{"compound": "ZrC(100)/WSe2 monolayer contact", "method": "ML-r²SCAN+rVV10 with HSE06 band edges", "remark": "this method failed a lab check", "barrier height Φ_Bn [eV]": 0.49}
{"compound": "RuAl(110)/PtSe2 monolayer contact", "method": "ML-r²SCAN+rVV10 with HSE06 band edges", "remark": "this method failed a lab check", "barrier height Φ_Bn [eV]": 1.11}
{"compound": "Ru(0001)/HfS2 monolayer contact", "method": "ML-r²SCAN+rVV10 with HSE06 band edges", "remark": "this method failed a lab check", "barrier height Φ_Bn [eV]": 0.41}
{"compound": "Ni(100)/GeSe monolayer contact", "method": "ML-r²SCAN+rVV10 with HSE06 band edges", "remark": "this method failed a lab check", "barrier height Φ_Bn [eV]": 0.80}